1. Ga3InP4 [P-43m], P vacancy: ML-r²SCAN with HSE06 band edges (remark: further charges may be stable) (0/+) thermodynamic transition level above the valence band edge 1.11 eV
2. Al₂ZrO₅ [Pnnm, no. 58]: ML-HSE06 high-frequency dielectric constant 3.19
3. Li₆TiIn₆Rh₈F₅₂ [R3̄, no. 148]: ML-HSE06 high-frequency dielectric constant 2.51
4. SrCoTeO₅ [C2/c, no. 15]: ML-r²SCAN+U formation enthalpy -1.88 eV/atom